Task: estimate the ML-r2SCAN+U and HSE06 result for rhombohedral Nb3FeBa2K2O12 in R3m.
Answer: total infrared intensity 34815 km/mol